crystal	symmetry	case	method	remark	(1+/0) defect level above the top of the valence band [eV]
YOF	P21/c, monoclinic	substitutional Li impurity at the Y site	ML-HSE	further charges may be stable	0.91
orthorhombic Ca2Sn	-	Li interstitial	ML-HSE	further charges may be stable	0.37
In3AlAs4	P-43m	Sn on In's site	ML-HSE	further charges may be stable	1.05
Ba2YNbO6	Fm-3m, cubic	substitutional Ce impurity at the Ba site	ML-DD-RSH-CAM	further charges may be stable	5.01